Task: estimate the ML-r2SCAN result for Fe₃Si/CdTe (110).
Answer: γ_int 2.15 J m⁻²